Surrogate-model predictions

Crystal  Theory  Remark  Result
Ir(001) on NiSi2(110) (fluorite structure)  estimated r²SCAN+rVV10  this method has passed no lab check, and failed one on pairs that react  ideal work of separation (W_sep) 4.86 J/m²
film of HfTe2(0001) (P-3m1) on Ag(100) (Fm-3m)  estimated r²SCAN+rVV10  -  separation work 0.86 J/m²